Learned estimates of DFT results.

At the ML-HSE06 with spin–orbit coupling level, the junction between Zn₀.₅₆₂₅Cd₀.₄₃₇₅Se and Zn₀.₁₂₅Mg₀.₈₇₅S₀.₃₇₅Se₀.₆₂₅ on Zn₀.₆₂₅Cd₀.₃₇₅Se(001) (remark: this method failed a lab check) shows a valence band lineup (Zn₀.₅₆₂₅Cd₀.₄₃₇₅Se measured from Zn₀.₁₂₅Mg₀.₈₇₅S₀.₃₇₅Se₀.₆₂₅) of 0.91 eV. According to ML-HSE06 with spin–orbit coupling, the junction between Si and AlAs₀.₀₆₂₅P₀.₉₃₇₅ on GaAs₀.₀₆₂₅P₀.₉₃₇₅(001) (remark: this method failed a lab check) has a valence band lineup (Si measured from AlAs₀.₀₆₂₅P₀.₉₃₇₅) of 0.72 eV. At the ML-HSE06 with spin–orbit coupling level, the junction between In₀.₇₅Ga₀.₂₅As and In₀.₂₅Al₀.₇₅P on AlAs₀.₂₅Sb₀.₇₅(001) (remark: this method failed a lab check) shows a valence band lineup (In₀.₇₅Ga₀.₂₅As measured from In₀.₂₅Al₀.₇₅P) of 0.40 eV. At the ML-HSE06 with spin–orbit coupling level, the junction between In₀.₄₃₇₅Ga₀.₅₆₂₅As₀.₁₈₇₅P₀.₈₁₂₅ and GaAs₀.₈₁₂₅P₀.₁₈₇₅ on GaAs(001) (remark: this method failed a lab check) shows a valence band lineup (In₀.₄₃₇₅Ga₀.₅₆₂₅As₀.₁₈₇₅P₀.₈₁₂₅ measured from GaAs₀.₈₁₂₅P₀.₁₈₇₅) of -0.28 eV. At the ML-HSE06 with spin–orbit coupling level, the junction between In₀.₅Al₀.₁₂₅Ga₀.₃₇₅P and GaAs on GaAs(001) (remark: this method failed a lab check) shows a valence band lineup (In₀.₅Al₀.₁₂₅Ga₀.₃₇₅P measured from GaAs) of -0.53 eV. At the ML-HSE06 with spin–orbit coupling level, the junction between Al₀.₁₈₇₅Ga₀.₈₁₂₅P and InAs₀.₀₆₂₅P₀.₉₃₇₅ on GaAs₀.₇₅Sb₀.₂₅(001) (remark: this method failed a lab check) shows a valence band lineup (Al₀.₁₈₇₅Ga₀.₈₁₂₅P measured from InAs₀.₀₆₂₅P₀.₉₃₇₅) of 0.05 eV. At the ML-HSE06 with spin–orbit coupling level, the junction between In₀.₀₆₂₅Ga₀.₉₃₇₅As and Hg₀.₀₆₂₅Mg₀.₉₃₇₅S₀.₉₃₇₅Te₀.₀₆₂₅ on GaAs(001) (remark: this method failed a lab check) shows a valence band lineup (In₀.₀₆₂₅Ga₀.₉₃₇₅As measured from Hg₀.₀₆₂₅Mg₀.₉₃₇₅S₀.₉₃₇₅Te₀.₀₆₂₅) of 1.69 eV. At the ML-HSE06 with spin–orbit coupling level, the junction between InAs and GaAs₀.₅Sb₀.₅ on In₀.₅Ga₀.₅As(001) (remark: this method failed a lab check) shows a valence band lineup (InAs measured from GaAs₀.₅Sb₀.₅) of -0.22 eV. According to ML-HSE06 with spin–orbit coupling, the junction between GaAs₀.₈₁₂₅Sb₀.₁₈₇₅ and In₀.₅Al₀.₅As on In₀.₈₁₂₅Ga₀.₁₈₇₅P(001) (remark: this method failed a lab check) has a valence band lineup (GaAs₀.₈₁₂₅Sb₀.₁₈₇₅ measured from In₀.₅Al₀.₅As) of 0.46 eV. According to ML-HSE06 with spin–orbit coupling, the junction between Zn₀.₄₃₇₅Cd₀.₅₆₂₅Se and Hg₀.₁₈₇₅Zn₀.₂₅Cd₀.₃₁₂₅Mg₀.₂₅Se on InAs(001) (remark: this method failed a lab check) has a valence band lineup (Zn₀.₄₃₇₅Cd₀.₅₆₂₅Se measured from Hg₀.₁₈₇₅Zn₀.₂₅Cd₀.₃₁₂₅Mg₀.₂₅Se) of 0.07 eV. According to ML-HSE06 with spin–orbit coupling, the junction between Zn₀.₆₈₇₅Mg₀.₃₁₂₅Se and AlAs on ZnSe(110) (remark: this method failed a lab check) has a valence band lineup (Zn₀.₆₈₇₅Mg₀.₃₁₂₅Se measured from AlAs) of -0.77 eV. According to ML-HSE06 with spin–orbit coupling, the junction between GaSb and In₀.₈₁₂₅Al₀.₁₈₇₅As₀.₅₆₂₅Sb₀.₄₃₇₅ on GaSb(001) (remark: this method failed a lab check) has a valence band lineup (GaSb measured from In₀.₈₁₂₅Al₀.₁₈₇₅As₀.₅₆₂₅Sb₀.₄₃₇₅) of 0.28 eV.